Estimates from a network trained on simulations for possibly hypothetical materials

[ML-r2SCAN+U] Cs2KVOF5 in I4mm: electron effective mass = 16.9 m₀
[ML-r2SCAN meta-GGA] Fr2V2Te3SO16 in P-3, Va_O[0] defect, O-rich: defect formation energy = 1.74 eV
[ML-r2SCAN+U] RhVO4 in P2/c, Va_O[0] defect, O-rich: defect formation energy = 2.79 eV
[ML-r2SCAN with HSE06 band edges] Hf2V4Si3Sn3O24 in P-1, O_i defect, in the growth that favours it most (remark: further charges may be stable): defect formation enthalpy with the Fermi energy at midgap = 2.56 eV
[ML-r2SCAN meta-GGA] YIrPdGe2 in I-4m2: Drude plasma energy ħΩ_p = 4.20 eV
[ML-r2SCAN meta-GGA] Cs6Zr12Bi2Rh in I4/mmm: shear modulus G = 12.2 GPa
[ML-r2SCAN+rVV10] RbAmBI6 in F-43m: estimated E_g = 0.57 eV
[ML-r2SCAN meta-GGA] MgIr2In in Fm-3m: Drude plasma energy ħΩ_p = 6.84 eV